Surrogate-model predictions

## fcc Co(111)/V6C5(0001) interface
ML-r²SCAN+rVV10 results
work per unit area to separate the interface into two free surfaces: 5 J/m2

## NbIr(100)/Cu2ZnSiTe4(001) interface
ML-r²SCAN+rVV10 results
remark: this method failed a lab check: work of separation
work per unit area to separate the interface into two free surfaces: 2.1 J/m2

## ThSe2(100)/HfSiO4(110) interface
ML-r²SCAN+rVV10 results
work per unit area to separate the interface into two free surfaces: 0.8 J/m2

## TiAl(101)/NbP(001) interface
ML-r²SCAN+rVV10 results
work per unit area to separate the interface into two free surfaces: 4 J/m2

## RuO2(110)/bcc W(111) interface
ML-r²SCAN+rVV10 results
work per unit area to separate the interface into two free surfaces: 4.3 J/m2

## LaS(100)/tetragonal BaTiO3(110) interface
ML-r²SCAN+rVV10 results
remark: this method failed a lab check: work of separation
work per unit area to separate the interface into two free surfaces: 1.6 J/m2

## tetragonal HfO2(001)/CsCuO(100) interface
ML-r²SCAN+rVV10 results
work per unit area to separate the interface into two free surfaces: 1 J/m2

## Im-3m Li(100) on Fm-3m Ac(100)
ML-r²SCAN+rVV10 results
work per unit area to separate the interface into two free surfaces: 1 J/m2

## SrSi6N8(010)/SnO2(100) interface
ML-r²SCAN+rVV10 results
work per unit area to separate the interface into two free surfaces: 2.8 J/m2

## AlAs(110)/Sr3Sn2O7(100) interface
ML-r²SCAN+rVV10 results
work per unit area to separate the interface into two free surfaces: 0.7 J/m2

## TaP(001)/In(110) interface
ML-r²SCAN+rVV10 results
work per unit area to separate the interface into two free surfaces: 3.3 J/m2

## P-3m1 MgBr2(0001) on Cmcm BaZnOS(001)
ML-r²SCAN+rVV10 results
work per unit area to separate the interface into two free surfaces: 0.2 J/m2

## Cmcm KCuO2(110) on F-43m ZnSe(110)
ML-r²SCAN+rVV10 results
work per unit area to separate the interface into two free surfaces: 0.5 J/m2

## Ir(001) on Ta2Si(112) (CuAl2 structure)
ML-r²SCAN+rVV10 results
remark: this method has passed no lab check, and failed one on pairs that react
reversible work per unit area to separate the interface into two free surfaces: 5.6 J/m2

## LiGa(110)/YPt2(110) interface
ML-r²SCAN+rVV10 results
work per unit area to separate the interface into two free surfaces: 2.6 J/m2

## YN(100)/CaZn2P2(0001) interface
ML-r²SCAN+rVV10 results
work per unit area to separate the interface into two free surfaces: 1.4 J/m2

## PdTe2(0001)/Ni3Sn4(20-1) interface
ML-r²SCAN+rVV10 results
work per unit area to separate the interface into two free surfaces: 1.3 J/m2

## CuAu(101) bonded to KBr(110)
ML-r²SCAN+rVV10 results
remark: this method failed a lab check: a work of adhesion's change between two substrates
reversible work per unit area to separate the interface into two free surfaces: 0.5 J/m2

## Ca(111)/Nb3Si2(100) interface
ML-r²SCAN+rVV10 results
work per unit area to separate the interface into two free surfaces: 2 J/m2

## SiC(110) [F-43m]/LaOS(201) interface
ML-r²SCAN+rVV10 results
work per unit area to separate the interface into two free surfaces: 1.8 J/m2

## P4/mmm TiAlN2(110) [rock salt (100)] on R3m GeTe(11-20)
ML-r²SCAN+rVV10 results
remark: this method failed a lab check: work of separation
work per unit area to separate the interface into two free surfaces: 0.8 J/m2

## Ir(100)/NaMgF3(101) interface
ML-r²SCAN+rVV10 results
remark: this method failed a lab check: work of separation
work per unit area to separate the interface into two free surfaces: 0.7 J/m2

## GaP(110)/cubic PbTiO3(110) interface
ML-r²SCAN+rVV10 results
work per unit area to separate the interface into two free surfaces: 1.5 J/m2

## TaB(001)/KSmS2(10-14) interface
ML-r²SCAN+rVV10 results
remark: this method failed a lab check: work of separation
work per unit area to separate the interface into two free surfaces: 1.5 J/m2